Ca3InS4Br (I4/mcm), at T = 300 K | ML-r2SCAN+rVV10 | thermal-conductivity-weighted median phonon lifetime: 1.87 ps
Rb3BaLi3Cr3In2O16 (Cm) | ML-DFT-r2SCAN | maximum ω_LO(Γ): 983 1/cm